IrFe in C2/m by ML-r²SCAN -> plasma frequency 3.53 eV
trigonal In2Nb3ZrB2 in P3m1 by ML-r²SCAN -> plasma frequency 3.10 eV
tetragonal Ti4TlO8 in I4/m by ML-r²SCAN+U -> plasma frequency 1.36 eV
tetragonal Au2AgNiBa8 in I4mm by ML-r²SCAN -> plasma frequency 2.08 eV
orthorhombic InSc4S3 in Cmmm by ML-r²SCAN -> plasma frequency 3.37 eV
hexagonal Sc4CrC2Co in P-6m2 by ML-r²SCAN -> plasma frequency 1.83 eV
orthorhombic Cu6Al10Ca3Ba in Ibam by ML-r²SCAN -> plasma frequency 3.79 eV
Ca2TlPtIn6 in P21/c by ML-r²SCAN -> plasma frequency 3.68 eV
Sc4NiSnN2 in P-6m2 by ML-r²SCAN -> plasma frequency 3.64 eV
rhombohedral Sn2AuTe in R-3m by ML-r²SCAN+rVV10 -> plasma frequency 7.55 eV
rhombohedral CuAu4V3 in R-3m by ML-r²SCAN -> plasma frequency 2.82 eV
tetragonal RuNi3La4Si4 in P-4m2 by ML-r²SCAN -> plasma frequency 2.53 eV
rhombohedral Cu2TeMo4S3 in R3m by ML-r²SCAN -> plasma frequency 1.54 eV
HfTiN2 in P4/mmm by ML-r²SCAN -> plasma frequency 7.91 eV
orthorhombic Pt4Ga4In7ZnBa4 in Immm by ML-r²SCAN -> plasma frequency 3.38 eV
tetragonal In8Ti3Ta4Hf in P4/mmm by ML-r²SCAN -> plasma frequency 3.71 eV
tetragonal Al3Cu4Nb in P4/mmm by ML-r²SCAN -> plasma frequency 5.29 eV
monoclinic Al4Ga2Sn3 in C2/m by ML-r²SCAN -> plasma frequency 8.21 eV
RhPtGaHf in P4mm by ML-r²SCAN -> plasma frequency 4.80 eV
tetragonal Cu3MgBe2As4 in P-4m2 by ML-r²SCAN -> plasma frequency 4.65 eV
orthorhombic InPt3Pd in Pmm2 by ML-r²SCAN -> plasma frequency 4.38 eV
orthorhombic Zn7TiMg4La4 in Amm2 by ML-r²SCAN -> plasma frequency 2.21 eV
orthorhombic ZnVMn3GeC2 in Cmmm by ML-r²SCAN -> plasma frequency 2.18 eV
tetragonal GaPtMg6 in I4/mmm by ML-r²SCAN -> plasma frequency 6.38 eV